A fitted model's guesses:

crystal; space group; theory; remark; result
Sr2InSbO6; P21/c; ML-DFT-r2SCAN; -; hole mass 2.72 m_e
Ag6Cd3Bi4Se9S3; P1; ML-DFT-r2SCAN; -; mean lattice thermal conductivity with one isotope of each element at 300 K by the Boltzmann equation in r2SCAN 0.35 W/(m K)
Sr7CdP5Br; P4mm; ML-r2SCAN+rVV10; -; shear modulus 24.3 GPa
Ba(OH)Br; Pnma; ML-r2SCAN+U; without LO-TO splitting; highest zone-center phonon frequency 3775 cm-1